Compound  Space group  Functional  Formation enthalpy [eV per atom]
Zr3Mo2Pt  P4/mmm  ML-r2SCAN meta-GGA  -0.37
Al3AsS3  Pmn21  ML-r2SCAN+rVV10  -1.02
Np3SbN4  R-3m  ML-r2SCAN meta-GGA  -1.37
ThZrNi2InSn  Fdd2  ML-r2SCAN meta-GGA  -0.57
CdAl2Br8  C2/m  ML-r2SCAN+rVV10  -1.18
Si5Pd  Amm2  ML-r2SCAN meta-GGA  -0.01
SrHfSc2AlAg7  R3m  ML-r2SCAN meta-GGA  -0.16
Rb4NiO3  C2/m  ML-r2SCAN+U  -1.22
Ni2N  Pnnm  ML-r2SCAN meta-GGA  0.11
Pr3DyO6  P-1  ML-GGA-PBEsol  -3.45
Hg3Cd4Se4S3  I-4m2  ML-r2SCAN+rVV10  -0.51
Ti7Fe7Co48Sn2  Pm-3m  ML-r2SCAN meta-GGA  -0.09
Sb5YTe6  C2/m  ML-r2SCAN+rVV10  -0.35
PtAgBi2  P-3m1  ML-r2SCAN+rVV10  -0.13
D-type Ho2S3  -  ML-r2SCAN meta-GGA  -2.40
Ag3NiRh4  I4/mmm  ML-r2SCAN meta-GGA  0.18
V2W4O17  C2/m  ML-r2SCAN+rVV10  -2.32
MgCa3O4  Pm-3m  ML-r2SCAN+rVV10  -3.13
La4Mg5ZnFe  Pmma  ML-r2SCAN meta-GGA  -0.08
Cs2NbSeBr5  I4mm  ML-r2SCAN+rVV10  -1.52
KBaAg2Te4  I4mm  ML-r2SCAN+rVV10  -0.83
SrYIrO6  P-31c  ML-r2SCAN meta-GGA  -2.08
CsCo4Te4  C2/m  ML-r2SCAN meta-GGA  -0.22
Co6VTe4  P4/mmm  ML-r2SCAN meta-GGA  0.01
FeIrGe  F-43m  ML-r2SCAN meta-GGA  -0.11
LiYMo2O8  P2/c  ML-HSE06 hybrid DFT  -2.42
Pa2In4Hg4BiI13  C2/m  ML-rev-vdW-DF2  -0.47
SrCa2Cd2S5  R3m  ML-r2SCAN+rVV10  -1.78
Sr2PtZn7  P-4m2  ML-r2SCAN meta-GGA  -0.35
Na3PbOs2Si2O12  Pn-3  ML-HSE06 hybrid DFT  -1.70
Al19O24  R-3  ML-r2SCAN+rVV10  -3.07
La21Ce3Nb16Sn24Pd8  P-62m  ML-r2SCAN meta-GGA  -0.66